{"formula": "V3Pt/Si(110)", "xc": "ML-DFT-r2SCAN", "specific interfacial energy [J/m2]": 0.44}
{"formula": "TaRh4Mg", "sg": "F-43m", "xc": "ML-DFT-r2SCAN", "plasma frequency [eV]": 4.33}
{"formula": "rhombohedral ZrSn15S32", "sg": "R-3m, no. 166", "xc": "ML-r²SCAN+rVV10", "effective mass (holes) [m0]": 1.39}
{"formula": "monoclinic Ge8H16BN6S2", "sg": "C2/c, no. 15", "xc": "ML-r²SCAN+rVV10", "effective mass (holes) [m0]": 4.4}